These calculated values have been blurred a little, so none is exact

Compound; Space group; System; Functional; Remark; Result
alpha-quartz SiO2; P3221; B on Si's site next to a vacancy of O; approximate DFT-HSE06; -; E_b (E_F at the VBM, positive if bound) 2.87 eV
beta-Si₃N₄; P6₃/m; germanium–vacancy defect pair (GeSi–VSi); approximate DFT-HSE06; "Ge_Si–v_Si can rearrange into a lower defect; v_Si can rearrange into a lower defect"; E_b (Ge(Si)[0] + V(Si)[0] → (Ge(Si)–V(Si))[0], positive if bound) 0.46 eV